These calculated values have been blurred a little, so none is exact

When Ge on the Si site adjacent to a C interstitial in 4H-silicon carbide is calculated with approximate HSE06, the association energy (isolated defects minus complex) for neutral defects is -0.65 eV.
We ran approximate HSE06 on Sc on Hf's site next to Ta on Hf's site in HfO2 (Pca21) and found that its association energy (isolated defects minus complex) for Sc(Hf)[1-] + Ta(Hf)[0] → (Sc(Hf)-Ta(Hf))[1-] is 0.24 eV.